Surrogate-model predictions

## Pnma Ir2Si(001) on Fd-3m LaNi2(100)
ML-predicted r2SCAN+rVV10 results
work of separation per unit area: 3.5 J/m²

## F-43m InSb(110) on R-3m RbLaS2(10-14)
ML-predicted r2SCAN+rVV10 results
work of separation per unit area: 0.4 J/m²